Surrogate-model predictions for possibly hypothetical materials.

ML-r2SCAN predicts that Tl<sub>4</sub>U<sub>5</sub>O<sub>15</sub>(TeO<sub>3</sub>)<sub>2</sub> (space group P-1) has a cohesive energy of 5.52 eV per atom.
ML-r2SCAN gives Nb2Cu4SiSn2O12 (space group Pbcm) a cohesive energy of 5.41 eV per atom.